Approximate values from a learned model:

MnLa6Ge2S14 [#143], at 300 K | ML-r2SCAN meta-GGA | κ_lat without phonon-isotope scattering 1.91 W/(m K)